Output of a DFT surrogate for materials that may not exist.

[ML-DFT-r2SCAN] Zr6Ru7Ga16 (Fm-3m): estimated band-gap energy = 0.00 eV